# Output of a DFT surrogate (not simulated directly)

ML-DFT (r2SCAN) gives LaMg4Pt (Pmma) an atomic volume of 23.7 A^3/atom.

ML-DFT (r2SCAN) gives LaGa$_{11}$Hg (No. 12) an atomic volume of 19.8 A^3/atom.